Task: estimate the ML-r2SCAN+rVV10 result for body-centered cubic Li(110)/hexagonal Mg(0001) (remark: this method failed a lab check).
Answer: W_sep 1.13 J/m2

Task: estimate the ML-r2SCAN+rVV10 result for α-Tl(101̄0)/monoclinic AlGa₃N₄(010) [wurtzite (11-20)] (remark: this method failed a lab check).
Answer: W_sep 0.81 J/m2

Task: estimate the ML-r2SCAN+rVV10 result for trigonal Ni₂In₃(0001)/cubic CaO(100) (remark: this method failed a lab check).
Answer: W_sep 0.79 J/m2

Q: What does ML-r2SCAN+rVV10 give for Pm-3m BaSnO3(100) on Fm-3m Li2Se(110) (remark: this method failed a lab check)?
A: The W_sep is 1.13 J/m2.